Machine-learning estimates for real and hypothetical materials.

Formula	Theory	Result
HfSiO4(101)/CuGaSe2(110) heterojunction	ML-r²SCAN+rVV10 with HSE06 band edges	barrier height for holes going from HfSiO4 to CuGaSe2 -2.86 eV
YNiBi(110)/GaS(0001) heterojunction	ML-r²SCAN+rVV10 with HSE06 band edges	barrier height for holes going from YNiBi to GaS 2.07 eV
P-4m2 Ga2AsP(100) [zincblende (110)] on I4/mmm XeF2(101)	ML-r²SCAN+rVV10 with HSE06 band edges	barrier height for holes going from Ga2AsP to XeF2 1.95 eV
P-3m1 CaCd2P2(0001) on F-43m GaAs(110)	ML-r²SCAN+rVV10 with HSE06 band edges	barrier height for holes going from CaCd2P2 to GaAs 0.03 eV
SrZrN2(10-14)/trigonal La2O3(01-11) heterojunction	ML-r²SCAN+rVV10 with HSE06 band edges	barrier height for holes going from SrZrN2 to La2O3 2.24 eV
P-3m1 Ba3MgNb2O9(10-12) on R-3m NaInS2(10-14)	ML-r²SCAN+rVV10 with HSE06 band edges	barrier height for holes going from Ba3MgNb2O9 to NaInS2 -1.58 eV
NaI(100)/Sr3P2O8(0001) heterojunction	ML-r²SCAN+rVV10 with HSE06 band edges	barrier height for holes going from NaI to Sr3P2O8 1.05 eV
InAs(110)/MgB7(001) heterojunction	ML-r²SCAN+rVV10 with HSE06 band edges	barrier height for holes going from InAs to MgB7 0.45 eV